Estimates from a network trained on simulations for materials that may not exist.

When interstitial H in ZnBe3O4 (I-42m) is calculated with an ML model of the study of a defect (r²SCAN, against HSE06's band edges) (remark: further charges may be stable), the E_f(defect) at E_F = (E_V + E_C)/2 for the most favorable chemical potentials is 2.3 eV. When substitutional oxygen on the selenium site in spinel Lu2CdSe4 is calculated with an ML model of the study of a defect (r²SCAN+rVV10, against HSE06's band edges) (remark: further charges may be stable), the E_f(defect) at E_F = (E_V + E_C)/2 for the most favorable chemical potentials is 1.1 eV. We ran ML-r²SCAN+rVV10 with HSE06 band edges on antisite tellurium on the selenium sublattice in Ag2GeSe2Te (Cmc21) (in the growth regime where the defect forms most readily) (remark: further charges may be stable) and found that its ΔH_f (E_F = E_VBM + E_g/2) is 0.0 eV. We ran an ML model of the study of a defect (r²SCAN, against HSE06's band edges) on interstitial H in LuTaO4 (P2/c) (remark: further charges may be stable) and found that its E_f(defect) at E_F = (E_V + E_C)/2 for the most favorable chemical potentials is 1.0 eV. When substitutional manganese on the titanium site in Sc2Ti2O7 (C2/m) is calculated with an ML model of the study of a defect (r²SCAN, against HSE06's band edges) (remark: further charges may be stable), the E_f(defect) at E_F = (E_V + E_C)/2 for the most favorable chemical potentials is 0.8 eV. We ran ML-r²SCAN+rVV10 with HSE06 band edges on substitutional antimony on the tellurium site in YAgTe2 (P-421m) (in the growth regime where the defect forms most readily) (remark: further charges may be stable) and found that its ΔH_f (E_F = E_VBM + E_g/2) is 1.0 eV. We ran an ML model of the study of a defect (r²SCAN, against HSE06's band edges) on Nb on W's site in WO3 (Pbcm) (remark: further charges may be stable) and found that its E_f(defect) at E_F = (E_V + E_C)/2 for the most favorable chemical potentials is 1.4 eV. We ran ML-r²SCAN with HSE06 band edges on substitutional fluorine on the oxygen site in takedaite (tricalcium borate) (in the growth regime where the defect forms most readily) (remark: further charges may be stable) and found that its ΔH_f (E_F = E_VBM + E_g/2) is 1.1 eV. When Se on Lu's site in LuSc2H3Se3 (P63/m) (in the growth that favours it most) is calculated with ML-r²SCAN+rVV10 with HSE06 band edges (remark: further charges may be stable), the ΔH_f (E_F = E_VBM + E_g/2) is 2.9 eV. When a carbon interstitial in Ca4SiO2 (I4/mmm) is calculated with an ML model of the study of a defect (r²SCAN, against HSE06's band edges) (remark: further charges may be stable), the E_f(defect) at E_F = (E_V + E_C)/2 for the most favorable chemical potentials is 2.5 eV. When interstitial Si in Si (P63/mmc) (in the growth that favours it most) is calculated with ML-r²SCAN with HSE06 band edges (remark: further charges may be stable), the ΔH_f (E_F = E_VBM + E_g/2) is 3.7 eV. We ran ML-r²SCAN with HSE06 band edges on substitutional bismuth on the lead site in Pb2(BO3)Br (P321) (in the growth regime where the defect forms most readily) (remark: further charges may be stable) and found that its ΔH_f (E_F = E_VBM + E_g/2) is 0.4 eV.